Surrogate-model predictions

Task: estimate the ML-predicted HSE result for the Kᵢ-Ge_Ga associate in β-gallium oxide.
Answer: complex binding energy (Ge_Ga⁺ + Kᵢ⁺ + 2 e⁻ → (Ge_Ga–Kᵢ)⁰, energy released on pairing) -0.17 eV